Machine-learning estimates, not calculations

According to ML-predicted r2SCAN, Sn migration by the vacancy mechanism in TaC [Fm-3m] (rock-salt, on C's site, paired with a vacancy of C) has an energy barrier for diffusion (excluding formation) of 6.41 eV.
At the ML-HSE06 level, interstitially diffusing He, q = +2 in AlAs (zinc-blende) shows a long-range migration barrier of 1.08 eV.
At the ML-estimated r2SCAN level, Ag_int, q = 0 in BAs (zinc-blende) shows a migration barrier of 1.07 eV.
According to ML-predicted r2SCAN, Re on Si moving with a neighbouring V_Si with charge -1 in 4H-SiC has an energy barrier for diffusion (excluding formation) of 3.83 eV.
At the estimated r2SCAN level, interstitial Na in charge state +1 in ZrO2 (monoclinic) shows an activation energy for migration of 2.32 eV.
At the ML-estimated r2SCAN level, As_O + V_O complex with charge +1 in rock-salt MgO shows a migration enthalpy of 3.2 eV.
According to ML-HSE06, migration of interstitial Ca in GeO2 [P42/mnm] (rutile, charge +2) has a migration barrier of 0.43 eV.
At the ML-predicted HSE06 level, Sb interstitial [+1] in fluorite CaF2 shows a diffusion barrier of 1.17 eV.
According to ML-estimated r2SCAN, substitutional Ni on the Ga sublattice diffusing with a Ga vacancy [-2] in GaSb (zinc-blende) has an activation energy for migration of 1.64 eV.
At the ML-r2SCAN level, interstitially diffusing F in charge state +1 in TiO2 [I41/amd] (anatase) shows an activation energy for migration of 1.51 eV.
At the ML-predicted r2SCAN level, B on Ir moving with a neighbouring V_Ir in fcc Ir shows an activation energy for migration of 1.73 eV.
According to ML-estimated r2SCAN, interstitial Ni diffusion in C [Fd-3m] (diamond-cubic, charge +1) has a migration barrier of 0.87 eV.
According to surrogate r2SCAN, W substituting N and migrating via a N vacancy in WC-type TaN has a long-range migration barrier of 4.93 eV.
According to ML-estimated HSE06, the interstitial Ti atom carrying total charge +1 in zircon, ZrSiO4 has a migration barrier of 0.8 eV.
At the ML-predicted HSE06 level, As_Si + V_Si complex in charge state +1 in silicon shows a migration barrier of 1.25 eV.
At the surrogate r2SCAN level, Al interstitial carrying total charge +1 in HfZrO4 [Pc] (ordered ferroelectric) shows a migration barrier of 1.89 eV.
According to ML-predicted HSE06, Sb in interstitial configuration [+1] in CdTe (zinc-blende) has a migration barrier of 0.57 eV.
According to ML-estimated r2SCAN, Ga migration by the interstitial mechanism in ZnTe [F-43m] (zinc-blende, charge -1) has an energy barrier for diffusion (excluding formation) of 0.93 eV.
At the estimated r2SCAN level, Zr_Zn with a neighbouring V_Zn with charge -2 in zinc-blende ZnSe shows an activation energy for migration of 1.66 eV.
At the surrogate HSE06 level, the -1 state of N_int in rhombohedral LaAlO3 shows a diffusion barrier of 1.52 eV.